Compound	Symmetry	Theory	Reflectance in the transparent region below the gap
NiLa2Ba2Te2O12	#148	ML-r²SCAN+U and HSE06	0.11
Li5SbSe	P63/mmc	ML-DFT-HSE06	0.17